Surrogate-model predictions

formula; symmetry; system; method; remark; result
beta-Ga2O3; C2/m; La occupying one Ga site with Zr at a site normally held by Ga as its nearest neighbour; ML-estimated HSE06; shallow levels aren't counted; ε(+2/+1) − E_V 0.32 eV
HfO2; Pca21; Mg on Hf's site next to interstitial O; ML-HSE06; -; complex binding energy for total charge 0 1.59 eV
Al2O3; R-3c; S atom at an interstitial site in charge state 0, corundum; ML-estimated HSE06; -; migration barrier 1.46 eV
α-quartz SiO2; P3221; nearest-neighbour pair of interstitial H and a single Zn atom replacing Si; ML-estimated HSE06; shallow levels aren't counted; CBM-referenced depth of ε(0/-1) 6.24 eV
CaF2; Fm-3m; nearest-neighbour configuration of the H_i defect and the Ag_Ca substitutional defect; estimated HSE06; -; neutral-state association energy 5.25 eV
SiC; -; Ru interstitial carrying total charge +4, 3C; estimated r2SCAN; -; migration barrier 3.25 eV
wurtzite ZnO; -; Zr_Zn + V_Zn complex carrying total charge 0; ML-r2SCAN; -; energy barrier for diffusion (excluding formation) 1.47 eV
Cu2O; Pn-3m; Lu(i) in charge state +3, cuprite; estimated r2SCAN; -; activation energy for migration 1.03 eV
alpha-GaN; -; Ca_Ga-Cl_N pair; surrogate HSE06; -; defect-pair binding energy for Ca_Ga(-1) + Cl_N(+2) → Ca_Ga–Cl_N(+1) 1.3 eV
hexagonal La2O3; P-3m1; nearest-neighbor pair of substitutional Sc on the La sublattice and Ge in place of one La atom; ML-estimated HSE06; shallow levels aren't counted; ε(+1/-1) above the valence band maximum 3.45 eV
diamond cubic Si; Fd-3m; single Sn atom replacing Si adjacent to one Au atom in place of a host Si atom; ML-predicted HSE06; shallow levels aren't counted; ε(+1/0) measured down from the conduction band edge 0.88 eV
zinc-blende GaAs; -; C on As's site next to Ga on As's site; estimated HSE06; -; binding energy (positive if they attract) (C_As(-1) + Ga_As(-1) → C_As–Ga_As(-2)) -0.11 eV
germanium; -; P occupying one Ge site paired with interstitial Na at nearest-neighbour distance; estimated HSE06; shallow levels aren't counted; energy of the +2/0 transition above the valence band top 0.52 eV
zinc-blende indium(III) phosphide; -; interstitial vanadium diffusion, neutral; surrogate r²SCAN; -; migration barrier 1.04 eV
MgO; Fm-3m; interstitial Co atom and La on the Mg sublattice side by side; surrogate HSE06; shallow levels aren't counted; +4/+3 level, VBM-referenced 0.47 eV
ZnTe; F-43m; nearest-neighbour configuration of P occupying one Te site and one Y atom in place of a host Zn atom; ML-predicted HSE06; -; binding energy (positive if they attract) (Fermi level at the conduction band's bottom) 0.44 eV
rutile SnO2; P42/mnm; cadmium on the tin site beside substitutional aluminum on the tin sublattice; surrogate HSE06; shallow levels aren't counted; location of ε(0/-1) above the valence band edge 0.93 eV
zinc-blende BN; -; Be_B-Ta_B pair; ML-HSE06; -; E_B (neutral) 5.16 eV
zinc-blende CdTe; -; -2 state of substitutional Ge on the Cd sublattice diffusing with a Cd vacancy; ML-predicted r2SCAN; -; energy barrier for diffusion (excluding formation) 1.58 eV
GeO2; -; interstitial W in the 0 charge state, α-quartz; surrogate r2SCAN; -; migration energy 1.69 eV
ZrO2; -; interstitial N atoms in the +5 charge state, monoclinic; surrogate r2SCAN; -; energy barrier for diffusion (excluding formation) 1.56 eV
C54 TiSi2; -; vacancy-mediated Ba_Si (V_Si partner); ML-r2SCAN; -; kinetic barrier to long-range diffusion 2.12 eV
Sc2O3; Ia-3; -4 state of Cu(Sc) diffusing via V(Sc), bixbyite; ML-r2SCAN; -; migration barrier 2.18 eV
zinc-blende SiGe; F-43m; Cu_i interstitial paired with interstitial fluorine, an ordered alloy; ML-estimated HSE06; -; fixed-charge binding energy (q = +2) -0.06 eV